Machine-learning estimates, not calculations

4H-SiC (space group P63mc), Te on Si's site next to interstitial N / surrogate HSE06 / complex binding energy for total charge +1: 1.41 eV